| Formula | Symmetry | Theory | Lowest plasmon [eV] |
|---|---|---|---|
| NiCuAl4 | I4/mcm | ML-r²SCAN | 16.6 |